Estimates, from a fitted model

Columns: ML-estimated enthalpy of formation [eV/atom]; ML-estimated bulk modulus [GPa]; ML-estimated shear modulus [gigapascals]
NbH5 (P21/c): 0.05, 39.8, 23.9
kieserite-type MnH2SeO5: -1.24, 37.4, 21.2
MgH6WO7: -1.60, 44.6, 23.0
Y0.95Lu0.05SbO4: -2.72, 161, 71
CsSe: -1.15, 13.7, 6.5
Li2HfO3: -3.09, 104, 70
PtY2: -0.94, 80, 24.7
SiBiClO3: -2.14, 54, 31.5
Mo3Y3Li6ClO16: -2.67, 70, 35.3
B4O5: -2.50, 48.6, 41.0
LaAl0.4Rh4.6: -0.45, 165, 64
MoI6: -0.17, 11.2, 6.5
NiK3O3 (Cmce): -1.43, 38.9, 14.9
SbTeBr: -0.33, 22.9, 11.4
Cr3Yb2O12 (P2_1/c): -2.35, 47.5, 23.9
NiGeIr2: -0.22, 259, 78